These calculated values have been blurred a little, so none is exact

| Crystal | Symmetry | Case | Functional | Remark | Result |
|---|---|---|---|---|---|
| ZrO2 | P21/c | Cl interstitial in the +1 charge state, monoclinic | approximate r2SCAN | The r2SCAN search in 96 sites also met a path whose top is at only about 1.2 eV | long-range migration barrier (within the (1 0 0) plane) 1.28 eV |
| HfO2 | Pca21 | C at a site normally held by O in the first coordination shell of the Ta_Hf substitutional defect | approximate HSE06 | some electrons of C_O–Ta_Hf(-5) may be the host's own; C_O–Ta_Hf(-5) may not be converged; some electrons of Ta_Hf(-3) may be the host's own | pair binding energy at total charge -5 0.15 eV |
| Si | - | vacancy-assisted Ga on Si sites (with V_Si) [-1], diamond-cubic, unpaired electrons: 2 | approximate r2SCAN | - | migration barrier (in all three dimensions) 0.86 eV |
| wurtzite GaN | - | nearest-neighbor pair of substitutional P on the N sublattice and a Mg atom occupying a Ga site | approximate HSE06 | Mg_Ga–P_N can rearrange into a lower defect | charge-neutral pair binding energy 0.61 eV |
| wurtzite AlN | - | Si on Al's site next to Y on Al's site | approximate HSE06 | - | transition level above valence band (+1/0) 5.43 eV |